# Estimates from a network trained on simulations for real and hypothetical materials (not simulated directly)

an ML model of a dielectric-dependent hybrid+SOC gives the BiGaO3/AgNbO3 interface, strained to Ba0.5Sr0.5TiO3 (001) (remark: this method failed a lab check) an electron barrier from the first layer into the second layer of -0.88 eV. ML-r2SCAN with HSE06's shift predicts that glassy Ge35Te6Se59 (remark: a learned potential made the glass; this method failed a lab check) has a predicted Tauc band gap of 1.31 eV.